formula, symmetry, system, functional, remark, ionization potential [eV]
Sc2S3, P63/m, (10-10) surface, ML-r2SCAN meta-GGA, -, 5.9
HgCdSbCl, Pmma, (100) surface, ML-r2SCAN+rVV10, -, 5.4
Fr4BaNa2Al2F14, P1, (-313) surface, ML-r2SCAN meta-GGA, -, 6.5
BeGa2GeN4, P3m1, (01-12) surface, ML-r2SCAN meta-GGA, -, 5.5
(110) Ga2Zr2O7 surface, "I-43m, #217", -, ML-r2SCAN meta-GGA, -, 7.2
(10-2) K3YPu2Se6 surface, "P2_1/c, #14", -, ML-r2SCAN+rVV10, -, 3.6
(111) C16H28N2O4 surface, "P-1, #2", -, ML-r2SCAN meta-GGA, -, 5.4
Al2AsP, R3m, (11-20) surface, ML-r2SCAN meta-GGA, -, 5.8
(010) SrDyY3O8 surface, "Pca2_1, #29", -, ML-r2SCAN meta-GGA, 4f levels left out, 4.5
(103) BaSr4Ca11O16 surface, "I4/mmm, #139", -, ML-r2SCAN meta-GGA, -, 3.5
(001) CuWO4 surface, "I4_1/a, #88", -, ML-r2SCAN meta-GGA, -, 7.5
(041) LiNiSn6AsO11 surface, "Cmm2, #35", -, ML-r2SCAN meta-GGA, -, 5.0